Surrogate-model predictions for real and hypothetical materials (not first-principles results).

According to ML-r²SCAN+rVV10, K<sub>3</sub>RbTl<sub>2</sub>Br<sub>6</sub> in C2/m has an effective mass of electrons of 0.58 m₀.
At the ML-r2SCAN level, BeZnSeS in Cccm shows an effective mass of electrons of 0.38 m₀.
At the ML-r2SCAN level, Cs2RbMn(CN)6 in P21/c shows an effective mass of electrons of 23.8 m₀.
At the ML-r2SCAN level, LaGa<sub>2</sub>O<sub>4</sub> in C2/c shows an effective mass of electrons of 1.15 m₀.